Neural-network predictions for real and hypothetical materials (not first-principles results):

When La3Sc2Zn4Sn8Au3(001) surface (#115) is calculated with ML-r²SCAN, the mean in-plane tensile surface stress is 0.85 N/m.
We ran ML-r2SCAN+rVV10 on Tl(0001) on ZnTiO3(10−14) (ilmenite structure) and found that its interfacial distance is 2.08 angstrom.
We ran ML-HSE06 on Cu16Fe6O17 (#5) and found that its spontaneous magnetization is 0.000 T.
We ran ML-r²SCAN on PtTe2Cl6 (P-1) and found that its bandgap (r2SCAN, SOC not included) is 1.84 eV.
When Al9Ag8Ir3Se26 (#187) is calculated with ML-r2SCAN+rVV10, the unscreened Drude plasma frequency ħω_p is 1.48 eV.
When SrAgYTe3 (#62) is calculated with ML-r2SCAN+rVV10, the estimated fundamental gap including spin–orbit effects is 0.98 eV.
We ran ML-HSE06 on a nickel-for-magnesium substitution in MgO (#225) (remark: further charges may be stable) and found that its charge-state transition level (0/1−) under the CBM is 1.16 eV.
We ran ML-r²SCAN on Al10Se9O6 (#204) and found that its zero-point vibrational energy is 56.3 meV atom⁻¹.
We ran ML-r²SCAN on DyAl2GaCu2Pd2 (#166) and found that its imaginary part of the interband dielectric function at 1 eV is 28.8.
When NiAu8Ga2 (C2/m) is calculated with ML-r²SCAN, the cohesive energy including spin-orbit coupling is 3.57 eV atom⁻¹.
When Sr2Be3HgI16 (#174) is calculated with ML-r²SCAN, the magnetic moment per atom is 0.000 Bohr magnetons per atom.
When Nb2Pt4Zn3 (#12) is calculated with ML-r²SCAN, the A^U is 1.23.
We ran ML-r²SCAN on Zn2TiO4 (#70) and found that its electron–LO-phonon coupling constant α_e is 1.94.
We ran ML-r²SCAN on Ca4Nb3O10 (#139) and found that its inverse volume compressibility is 169 GPa.
We ran ML-r²SCAN on Ta3SiAl (Cmcm) and found that its lowest plasmon energy is 20.5 eV.
When Cr(110) on O-ended PtCoO2(0001) (delafossite structure) is calculated with ML-r2SCAN+rVV10 (remark: this method failed a lab check), the θ_c is 64 degrees.